Machine-learning estimates, not calculations

Mo3Te4(01-12) (R-3)/GeTe(11-20) (R3m) stack | surrogate r2SCAN+rVV10 (remark: this method failed a lab check: work of separation) | interfacial work of separation: 0.51 J/m²
TiAl(110) (P4/mmm)/CrB4(101) (Pnnm) stack | surrogate r2SCAN+rVV10 | interfacial work of separation: 4.32 J/m²
IrO2(100) (P42/mnm)/CrO2(110) (P42/mnm) stack | surrogate r2SCAN+rVV10 | interfacial work of separation: 1.21 J/m²
HoRh(110) (Pm-3m)/Ag(110) (Fm-3m) stack | surrogate r2SCAN+rVV10 | interfacial work of separation: 2.32 J/m²
MgRh2O4(110) (Fd-3m)/AlSb(110) (F-43m) stack | surrogate r2SCAN+rVV10 | interfacial work of separation: 2.83 J/m²
PrMg2(110) (Fd-3m)/PbF2(110) (Fm-3m) stack | surrogate r2SCAN+rVV10 (remark: this method failed a lab check: work of separation) | interfacial work of separation: 2.55 J/m²
Sr2SnS4(010) (Ama2)/ScBO3(10-14) (R-3c) stack | surrogate r2SCAN+rVV10 | interfacial work of separation: 0.54 J/m²
TaP(101) (I41md)/Hf3Si2(111) (P4/mbm) stack | surrogate r2SCAN+rVV10 | interfacial work of separation: 3.91 J/m²
Co2FeSi(110) (Fm-3m)/PtSb(10-11) (P63/mmc) stack | surrogate r2SCAN+rVV10 | interfacial work of separation: 2.73 J/m²
TaB2(10-11) (P6/mmm)/Sn(110) (I41/amd) stack | surrogate r2SCAN+rVV10 | interfacial work of separation: 1.52 J/m²
YMg(110) (Pm-3m)/ZnSiO3(110) (C2/c) stack | surrogate r2SCAN+rVV10 (remark: this method failed a lab check: work of separation) | interfacial work of separation: 2.16 J/m²
BP(111)B (F-43m)/MoSe2(0001) (P63/mmc) stack | surrogate r2SCAN+rVV10 | interfacial work of separation: 0.45 J/m²
Mo2N(001) (I41/amd)/CaSe(100) (Fm-3m) stack | surrogate r2SCAN+rVV10 (remark: this method failed a lab check: work of separation) | interfacial work of separation: 1.15 J/m²
ScB12(100) (Fm-3m)/ZnAl2S4(100) (Fd-3m) stack | surrogate r2SCAN+rVV10 (remark: this method failed a lab check: work of separation) | interfacial work of separation: 1.22 J/m²
YP(100) (Fm-3m)/SiSe2(010) (Ibam) stack | surrogate r2SCAN+rVV10 (remark: this method failed a lab check: work of separation) | interfacial work of separation: 0.4 J/m²
Fd-3m LaMg2(100) on Fm-3m Cs2GeF6(110) | surrogate r2SCAN+rVV10 (remark: this method failed a lab check: work of separation) | interfacial work of separation: 0.59 J/m²